# Approximate values from a learned model for materials that may not exist (not calculations)

| compound | space group | method | result |
|---|---|---|---|
| BaGa4Ge6Pd7 | C2 | ML-r²SCAN | mean linear CTE at 300 K 14 ppm/K |
| TaYSi2 | R-3m | ML-r²SCAN | mean linear CTE at 300 K 8 ppm/K |
| Ca7In10 | R-3m | ML-r2SCAN, quasi-harmonic to first order | mean linear thermal expansion coefficient at 300 K from r2SCAN 19 ppm/K |
| La3TaO7 | C2221 | ML-r2SCAN, quasi-harmonic to first order | mean linear thermal expansion coefficient at 300 K from r2SCAN 5 ppm/K |